README: all listed values are machine-learned estimates of what the stated method would give and should not be cited as calculations or measurements. Some random noise has been added.

Estimated neutral binding energy (referenced to the two isolated neutral defects, positive if pairing is favoured) for Ge with substitutional Mg on the Ge site sitting right next to substitutional Co (ML-estimated HSE06): 1.1 eV.
The value we adopt for the ML-estimated HSE06 binding energy (separated minus paired, all defects neutral) of a complex of the Ta-on-Si substitution and the N_Ge substitutional defect at nearest-neighbour separation in SiGe, ordered as zinc blende (the real alloy is random) is about 2.9 eV.
For Y substituting for Si in the first coordination shell of the H_Ge substitutional defect in SiGe (F-43m), the ML-estimated HSE06 binding energy (energy released when two neutral defects form a neutral pair) is 3.2 eV.
Entry for the vacancy-dopant cluster BeSnV in Si: ML-estimated HSE06 total binding energy (energy released on assembling the neutral cluster from isolated neutral defects) = about 2.6 eV.
The ML-estimated HSE06 value of the binding energy (energy released when two neutral defects form a neutral pair) for an interstitial Nb atom and a single S interstitial side by side in SiGe (F-43m) is 0.7 eV.
[ML-estimated HSE06] The binding energy (drop in energy from two distant neutral defects to one neutral pair) for the 1NN complex of Y substituting for Si with Te at a site normally held by Si in Si is 2.15 eV.
